Learned estimates of DFT results for materials that may not exist:

According to ML-r2SCAN+rVV10, monolayer MoS2 on WSi2(110) has an ideal work of separation (unrelaxed) of 0.95 J/m2.
At the ML model of the study of adsorption in HSE06+D4 (starting from r2SCAN+rVV10's structures) level, a (101)-oriented surface of zirconium monosilicide (#62) shows an energy of adsorption of hydrogen from D4-corrected HSE06 of -0.77 eV.
According to ML-DFT-r2SCAN, Cu$_{2}$Gd$_{2}$As$_{3}$O (#1) has a formation enthalpy of -1.34 eV/atom.
According to ML-DFT-r2SCAN, the (110) surface of HfSn (P213) has a surface energy σ of 1.11 J/m2.
According to ML-DFT-r2SCAN, a-Si$_{0.64}$Sc$_{0.2}$Ta$_{0.16}$O$_{1.32}$N$_{0.44}$ (remark: a learned potential made the glass) has a predicted bandgap with tail states of 2.96 eV.
At the ML-r2SCAN+rVV10 with HSE06 band edges level, Pmmn Cu3Al(001) on Fd-3m ZnAl2O4(100) (remark: this method failed a lab check) shows a Schottky barrier height for electrons of 2.31 eV.
At the ML-r2SCAN+rVV10 level, Bi$_{4}$In$_{4}$Ca$_{3}$SrCl$_{24}$ (#4) shows an average electron effective mass of 2.23 m₀.
At the ML-r2SCAN+rVV10 level, BeK$_{3}$HBrCl$_{3}$ (#15) shows an effective mass of a hole (m*$_{h}$) of 8.7 m₀.
At the ML-r2SCAN+rVV10 level, a (110)-oriented surface of FeLa$_{3}$O (#221) shows an E$_{vac}$ − E$_{F}$ of 2.56 eV.
At the ML-DFT-r2SCAN level, a (151)-oriented surface of RuIrCu$_{2}$TiO$_{9}$ (#65) shows a surface energy σ of 1.09 J/m2.
According to ML-DFT-r2SCAN, an isolated Fe solute atom in elemental ruthenium (#194) has an enthalpy of solution from the pure element of 0.42 eV.
At the ML-r2SCAN+U level, a neutral missing oxygen atom in W$_{2}$ZnCuO$_{8}$ (#2) (in the oxygen-rich limit) shows an energy of formation of 3.32 eV.
According to ML-DFT-r2SCAN, MoThNa$_{2}$O$_{6}$ (#33) has an average electron effective mass of 4.7 m₀.
According to ML-r2SCAN, quasi-harmonic to first order, MoSc$_{2}$O$_{6}$ (#147) has an α$_{V}$/3 at room temperature (r2SCAN) of 10.0 ppm/K.
According to ML-DFT-r2SCAN, a neutral missing nickel atom in NiTi$_{4}$P (#124) (in the nickel-rich limit) has an energy of formation of 2.25 eV.
At the ML-r2SCAN on a learned potential's paths level, magnesium diffusion via vacancies in magnesium germanium nitride (#33) (ion charge: 2, path: the easiest) shows a migration energy of 0.84 eV.
At the ML-DFT-r2SCAN level, Ba$_{3}$Si$_{18}$Ag$_{2}$Au (#123) shows a shear modulus of 44.6 GPa.
According to ML-DFT-r2SCAN, a largely disordered RuZr/HfO$_{2}$ gate stack, with 2 O/nm² at the interface (remark: a learned potential made the glass) has a work of separation W$_{sep}$ without relaxation of 3.95 J/m2.
According to an ML model of the study of adsorption in HSE06+D4 (starting from r2SCAN+rVV10's structures), a (100)-oriented surface of GeSnTe$_{3}$ (#14) has a ΔE$_{ads}$(CO) at the HSE06-D4 level of -0.10 eV.
At the ML-r2SCAN+rVV10 level, Mg3Al4Cd3Se12 (P43212) shows a shear modulus of 19.2 GPa.
According to ML-DFT-HSE06, the K-Mg-Bi-Sn compound K4Mg2BiSn (Amm2, No. 38) has a predicted VBM–CBM gap of 0.04 eV.
According to ML-DFT-r2SCAN, amorphous 74.7SiO$_{2}$–14.9Nb$_{2}$O$_{5}$–10.3HfO$_{2}$ (mol%) (remark: a learned potential made the glass) has a static dielectric constant ε$_{0}$ of 6.86.
According to ML-DFT-r2SCAN, OsAsS (#14) has an ion-clamped dielectric constant (r²SCAN) of 15.7.
At the ML-DFT-HSE06 level, thulium on the magnesium site in Bi$_{2}$Mg$_{2}$Ba (#164) (remark: further charges may be stable; 4f levels left out) shows a (0/-) charge transition level above the VBM of 1.29 eV.